# Surrogate-model predictions for real and hypothetical materials (not simulated directly)

According to ML-r²SCAN+rVV10 with HSE06 band edges, a film of magnesium sulfide (100) (Fm-3m) on Sr<sub>3</sub>P<sub>2</sub>O<sub>8</sub> (01-12) (R-3m) has an electron barrier from Sr<sub>3</sub>P<sub>2</sub>O<sub>8</sub> into MgS of -1.31 eV.
According to ML-r²SCAN+rVV10 with HSE06 band edges, a film of hafnium triselenide (001) (P2<sub>1</sub>/m) on cesium hexachloroplumbate(IV) (110) (Fm-3m) has an electron barrier from Cs<sub>2</sub>PbCl<sub>6</sub> into HfSe<sub>3</sub> of 0.56 eV.
According to ML-r²SCAN+rVV10 with HSE06 band edges, a film of AlInAs<sub>2</sub> (100) (P-4m2) [zincblende (110)] on bismuth silicon oxide (100) (I23) has an electron barrier from Bi<sub>12</sub>SiO<sub>20</sub> into AlInAs<sub>2</sub> of -0.05 eV.
According to ML-r²SCAN+rVV10 with HSE06 band edges, a film of silver aluminum sulfide (101) (I-42d) on lanthanum oxide (0001) (P-3m1) has an electron barrier from La<sub>2</sub>O<sub>3</sub> into AgAlS<sub>2</sub> of -0.88 eV.
At the ML-r²SCAN+rVV10 with HSE06 band edges level, P4/nmm SnO(001) on F-43m TiPtGe(110) shows an electron barrier from TiPtGe into SnO of -1.22 eV.
At the ML-r²SCAN+rVV10 with HSE06 band edges level, a film of Cs<sub>2</sub>PtC<sub>2</sub> (11-20) (P-3m1) on magnesium aluminate (110) (Fd-3m) shows an electron barrier from MgAl<sub>2</sub>O<sub>4</sub> into Cs<sub>2</sub>PtC<sub>2</sub> of -2.00 eV.
At the ML-r²SCAN+rVV10 with HSE06 band edges level, a film of strontium fluoride (110) (Fm-3m) on Rb<sub>2</sub>PtS<sub>2</sub> (001) (Immm) shows an electron barrier from Rb<sub>2</sub>PtS<sub>2</sub> into SrF<sub>2</sub> of 1.48 eV.
According to ML-r²SCAN+rVV10 with HSE06 band edges, a film of tellurium trioxide (01-12) (R-3c) on AgYTe<sub>2</sub> (100) (P-42<sub>1</sub>m) has an electron barrier from AgYTe<sub>2</sub> into TeO<sub>3</sub> of -1.33 eV.
According to ML-r²SCAN+rVV10 with HSE06 band edges, a film of zinc sulfide (110) (F-43m) on calcium metaniobate (100) (Pbcn) has an electron barrier from CaNb<sub>2</sub>O<sub>6</sub> into ZnS of -0.68 eV.
According to ML-r²SCAN+rVV10 with HSE06 band edges, a film of hafnium oxide (100) (Pca2<sub>1</sub>) on Ba<sub>2</sub>ZrS<sub>4</sub> (001) (I4/mmm), lattice match 2 has an electron barrier from Ba<sub>2</sub>ZrS<sub>4</sub> into HfO<sub>2</sub> of 2.65 eV.
At the ML-r²SCAN+rVV10 with HSE06 band edges level, a film of lutetium oxide (110) (Ia-3) on calcium titanate (100) (Pnma) shows an electron barrier from CaTiO<sub>3</sub> into Lu<sub>2</sub>O<sub>3</sub> of 2.29 eV.
At the ML-r²SCAN+rVV10 with HSE06 band edges level, a film of aluminum phosphide (110) (F-43m) on barium orthovanadate (0001) (R-3m), lattice match 2 shows an electron barrier from Ba<sub>3</sub>V<sub>2</sub>O<sub>8</sub> into AlP of -3.20 eV.